largely disordered Tl on amorphous Al2O3 | ML-DFT-r2SCAN (remark: a learned potential made the glass) | unrelaxed work of separation: 0.32 J/m²
amorphous 28Y₂O₃–48.5SiO₂–23.5Al₂O₃ (mol%) | ML-DFT-HSE06 (remark: a learned potential made the glass) | predicted gap with tail states: 5.58 eV
Y₃Se (Cmcm, no. 63) | ML-DFT-r2SCAN | shear modulus: 34.2 GPa
Y12ZrSn4Ru (P-62m) | ML-DFT-r2SCAN | formation energy: -0.55 eV/atom
Sr8Si7Ni8IrSe4S28 (P-1) | ML-r2SCAN and r2SCAN+rVV10 | electronic permittivity: 6.49
Bi2CaF12 (P-1) | ML-r2SCAN+rVV10 | hole mass: 25.8 m_e
ScMg₂Ir₂ (Cmmm, no. 65) | ML-DFT-r2SCAN | plasma frequency: 5.02 eV
NiMo₂O₆ (P4₂/mnm, no. 136) | ML-r2SCAN+U and HSE06 | static dielectric constant: 31.9
Mo₃Os/Ge(110) interface | ML-DFT-r2SCAN | interface energy: 1.15 J/m²
Sc₂Ni₄Al₃(100) (Cmce, no. 64) | ML-DFT-r2SCAN | work function: 4.01 eV
Ba₀.₅Pb₀.₅SnO₃/BiGa₀.₅Y₀.₅O₃ heterostructure on a (001) LaInO₃ substrate | an ML model of a dielectric-dependent hybrid + SOC (remark: this method failed a lab check) | hole barrier from the first layer into the second: -0.78 eV
TlCd(NO₂)₃ (R3, no. 146), interstitial hydrogen | ML-DD-RSH-CAM (remark: further charges may be stable) | transition level above valence band (+1/0): 3.01 eV
GeSi₃O₈ (P3₂21, no. 154), chlorine atom occupying an oxygen lattice site | ML-DFT-HSE06 (remark: further charges may be stable) | transition level above valence band (+1/0): 4.40 eV
Na₄Ca₃MgBr₈Cl₄ (C2/c, no. 15) | ML-DFT-r2SCAN | electronic permittivity by r2SCAN: 2.78
Y (yttrium) (Fm3̄m, no. 225), dilute Hf impurity | ML-DFT-r2SCAN | heat of solution from its element: 0.73 eV
Sr₅Ga₆O₁₄ (P2₁/c, no. 14), lithium atom occupying a strontium lattice site | ML-r2SCAN with HSE06 band edges (remark: further charges may be stable) | transition level above valence band (0/-1): 1.38 eV